Estimates, from a fitted model

Each compound, then its ML-estimated band gap [electronvolts]
Na3HSe2O8, 4.89
Hf6Nb3N7O9, 2.34
SrTlPO4, 4.42
ZnSe0.88O0.12, 2.33
RbSm0.9Er0.1Se2, 2.86
KInTe2S6, 2.05
CuInSe1.98Te0.02, 1.00
Cr(SbS2)2, 0.99
PbS0.9Se0.1 (Fm-3m, cubic), 0.42
Sr5Si2.8Ge0.2, 0.86
La2Zr0.73Sn1.27O7, 4.53
Fe2HgO4, 1.73
In4GeTeAs2, 0.41
Sr2CdS5, 2.50
PtSe, 0.76
InAg1.75Sb5.75Se10.75O0.25, 0.93